Approximate values from a learned model for real and hypothetical materials (not first-principles results)

Task: estimate the ML-DFT (r2SCAN) result for Y5MnCo6BiB7 (R-3m).
Answer: electron-phonon resistivity at 300 K 61 μΩ·cm

Q: What does ML-DFT (PBEsol) give for tetragonal Co1 O1 Si1 (P4/nmm)?
A: The electron-phonon resistivity at 300 K is 20 μΩ·cm.

Q: What does ML-DFT (PBEsol) give for tetragonal Fe1 Pd1 Sb1 (P4/nmm)?
A: The electron-phonon resistivity at 300 K is 33 μΩ·cm.

Task: estimate the ML-DFT (r2SCAN) result for monoclinic Mg1 N2 Sc2 Sr2 (P21/m).
Answer: electron-phonon resistivity at 300 K 31 μΩ·cm

Q: What does ML-DFT (r2SCAN) give for tetragonal Te11 Ti3 Y5 (I41/amd)?
A: The electron-phonon resistivity at 300 K is 156 μΩ·cm.

Q: What does ML-DFT (r2SCAN) give for orthorhombic Cu5 Pd6 Sn1 (Cmmm)?
A: The electron-phonon resistivity at 300 K is 3.8 μΩ·cm.

Task: estimate the ML-DFT (PBEsol) result for orthorhombic Al1 Cr1 Si2 (Cmcm).
Answer: electron-phonon resistivity at 300 K 36 μΩ·cm

Task: estimate the ML-DFT (r2SCAN) result for rhombohedral Be3 Ge1 Os1 W1 (R-3m).
Answer: electron-phonon resistivity at 300 K 31 μΩ·cm

Task: estimate the ML-DFT (PBEsol) result for Ti4SiC3 (P63/mmc).
Answer: electron-phonon resistivity at 300 K 18 μΩ·cm

Q: What does ML-DFT (r2SCAN) give for rhombohedral Co3 Fe4 Si1 (R-3m)?
A: The electron-phonon resistivity at 300 K is 8 μΩ·cm.

Q: What does ML-DFT (PBEsol) give for tetragonal Mn1 Zn1 (P4/mmm)?
A: The electron-phonon resistivity at 300 K is 18 μΩ·cm.

Q: What does ML-DFT (r2SCAN) give for Ti3MoN4 (Fmm2)?
A: The electron-phonon resistivity at 300 K is 30 μΩ·cm.

Task: estimate the ML-DFT (r2SCAN) result for tetragonal Ba1 P2 Ru2 (I4/mmm).
Answer: electron-phonon resistivity at 300 K 24 μΩ·cm

Task: estimate the ML-DFT (r2SCAN) result for rhombohedral Mg6 Sn7 (R-3m).
Answer: electron-phonon resistivity at 300 K 24 μΩ·cm

Task: estimate the ML-DFT (PBEsol) result for orthorhombic Fe2 Rh1 (Cmcm).
Answer: electron-phonon resistivity at 300 K 5 μΩ·cm

Q: What does ML-DFT (r2SCAN) give for monoclinic Rh4 Si3 Sr1 (P21/m)?
A: The electron-phonon resistivity at 300 K is 35 μΩ·cm.

Task: estimate the ML-DFT (r2SCAN) result for CrN4 (P-1).
Answer: electron-phonon resistivity at 300 K 54 μΩ·cm

Q: What does ML-DFT (r2SCAN) give for Os3B4 (Amm2)?
A: The electron-phonon resistivity at 300 K is 20 μΩ·cm.

Q: What does ML-DFT (PBEsol) give for cubic Pd2 Sc1 (Fd-3m)?
A: The electron-phonon resistivity at 300 K is 33 μΩ·cm.

Task: estimate the ML-DFT (r2SCAN) result for Ga7C (P-3m1).
Answer: electron-phonon resistivity at 300 K 23 μΩ·cm

Task: estimate the ML-DFT (r2SCAN) result for rhombohedral C1 Ru1 Ti1 (R-3).
Answer: electron-phonon resistivity at 300 K 63 μΩ·cm

Q: What does ML-DFT (r2SCAN) give for FeNiPtCu (I-4m2)?
A: The electron-phonon resistivity at 300 K is 4.4 μΩ·cm.

Q: What does ML-DFT (r2SCAN) give for cubic Fe2 Ho1 Sc1 Y1 (Fd-3m)?
A: The electron-phonon resistivity at 300 K is 77 μΩ·cm.

Q: What does ML-DFT (PBEsol) give for cubic Au4 Pt6 Y5 (Fd-3m)?
A: The electron-phonon resistivity at 300 K is 42 μΩ·cm.

Task: estimate the ML-DFT (r2SCAN) result for tetragonal Ag2 Cu7 In3 La9 Y3 (P4/mbm).
Answer: electron-phonon resistivity at 300 K 165 μΩ·cm

Task: estimate the ML-DFT (r2SCAN) result for SrNb2Ge2 (I4/mmm).
Answer: electron-phonon resistivity at 300 K 38 μΩ·cm

Q: What does ML-DFT (r2SCAN) give for tetragonal Ni1 P1 Rh1 (P4/nmm)?
A: The electron-phonon resistivity at 300 K is 17 μΩ·cm.

Q: What does ML-DFT (r2SCAN) give for hexagonal Hf1 Zn3 (P63/mmc)?
A: The electron-phonon resistivity at 300 K is 25 μΩ·cm.

Task: estimate the ML-DFT (r2SCAN) result for monoclinic Ba1 La2 Rh3 Sc2 Sn2 (Cm).
Answer: electron-phonon resistivity at 300 K 113 μΩ·cm

Task: estimate the ML-DFT (r2SCAN) result for cubic As1 Mg3 Ni2 (Fd-3m).
Answer: electron-phonon resistivity at 300 K 26 μΩ·cm

Q: What does ML-DFT (r2SCAN) give for tetragonal Cu1 Sr1 Zn3 (I-4m2)?
A: The electron-phonon resistivity at 300 K is 19 μΩ·cm.

Task: estimate the ML-DFT (r2SCAN) result for tetragonal Ag2 In1 Nd1 (I41md).
Answer: electron-phonon resistivity at 300 K 39 μΩ·cm